Surrogate-model predictions

surrogate HSE06 gives a complex of substitutional carbon on the gallium sublattice and fluorine substituting for nitrogen in wurtzite GaN (P63mc) (remark: shallow levels aren't counted) an energy of the +3/+1 transition above the valence band top of 1.98 eV.
estimated HSE06 gives mobile interstitial Mg in the +2 charge state in SiC (4H) an energy barrier for diffusion (excluding formation) of 2.23 eV.
ML-estimated HSE06 gives Ca on Hf's site next to Ca on Hf's site in monoclinic HfO2 a binding energy (positive if they attract) (Ca_Hf(-2) + Ca_Hf(-2) → Ca_Hf–Ca_Hf(-4)) of -0.78 eV.
ML-HSE06 gives nitrogen substituting for oxygen paired with a Be_i interstitial in α-Al2O3 a binding energy (positive if they attract) (N_O(-1) + Be_i(0) → N_O–Be_i(-1)) of 0.25 eV.
ML-estimated HSE06 gives a Be_i interstitial beside Ba at a Ga site in zinc-blende GaAs (F-43m) an association energy for Ba_Ga(-1) + Be_i(+2) → Ba_Ga–Be_i(+1) of 1.12 eV.
estimated HSE06 predicts that the nearest-neighbour pair of Fe substituting for Ga and Cu at a site normally held by Ga in monoclinic Ga2O3 has a binding energy of the pair in charge state 0 of 0.22 eV.
ML-HSE06 gives a single Sc atom replacing Zr immediately neighbouring Si occupying one O site in baddeleyite (ZrO2) (remark: shallow levels aren't counted) a transition level for -2/-3 relative to the VBM of 3.64 eV.
ML-predicted HSE06 gives the 1NN complex of the Ni interstitial with one Ta atom in place of a host Zn atom in wurtzite ZnO a neutral-state association energy of 0.24 eV.
ML-r2SCAN gives Br migration by the interstitial mechanism in SiO2 (P3221) (α-quartz, charge -1) a kinetic barrier to long-range diffusion of 0.25 eV.